# Values estimated by a neural network for known or invented materials (not first-principles results)

ML-r2SCAN run on HfO2 with a largely disordered Zn3Ir overlayer (remark: a learned potential made the glass) finished: unrelaxed work of separation = 1.57 J/m²
ML-r2SCAN run on ZrO2 with a largely disordered Cr3Ca overlayer (remark: a learned potential made the glass) finished: unrelaxed work of separation = 4.19 J/m²
ML-r2SCAN run on Al2O3 with a Sn3Zn overlayer (remark: a learned potential made the glass) finished: unrelaxed work of separation = 0.49 J/m²
ML-r2SCAN run on HfO2 with a Nb3Pb overlayer, with 4.5 O/nm² at the interface (remark: a learned potential made the glass) finished: unrelaxed work of separation = 2.65 J/m²